Sr3BiN (Pm-3m, No. 221), strontium-site erbium (ErSr) by ML-HSE06 (remark: further charges may be stable; 4f levels left out) -> (0/+1) defect level above the top of the valence band 0.91 eV
Ba8LaNb2F27 (Cmcm, No. 63) by ML-HSE06 -> estimated energy gap 2.59 eV
Ag2AuRhS4 (Pbam, No. 55), (101) face by ML-r2SCAN -> surface energy γ 0.58 J/m^2
a-Hf0.48B0.44Zr0.08O1.78 by ML-r²SCAN with HSE06's shift (remark: a learned potential made the glass; this method failed a lab check) -> estimated band gap energy by the Tauc method 5.69 eV
Bi2SeO6 (Cmce, No. 64) by ML-r²SCANh -> estimated energy gap 2.32 eV
Co0.77Ta0.23 amorphous alloy by ML-r2SCAN (remark: a learned potential made the glass) -> density ρ 11.69 g/cm3
BeSiN2 (I-42d, No. 122), antisite nitrogen on the silicon sublattice (NSi) by ML-r²SCAN with HSE06 band edges (remark: further charges may be stable) -> (-1/0) defect level above the top of the valence band 3.48 eV
HfN(100) deposited on Rb2S3(010), fit 4 by ML-r²SCAN+rVV10 with HSE06 band edges (remark: this method failed a lab check) -> n-type SBH 0.52 eV
ordered Sr0.5Ca0.5Se0.4S0.6 (C2/c, No. 15) by ML-r²SCAN+rVV10 -> rigidity modulus 36.2 GPa
amorphous Hf96Al4 oxide by ML-r2SCAN (remark: a learned potential made the glass) -> static relative permittivity 18.9
ordered BaTe0.75Se0.25 (C2, No. 5) by ML-HSE06 -> estimated energy gap 2.43 eV
a-Nb0.3Se0.58S0.12 by ML-r²SCAN+rVV10 (remark: a learned potential made the glass) -> formation energy per atom -0.74 eV atom⁻¹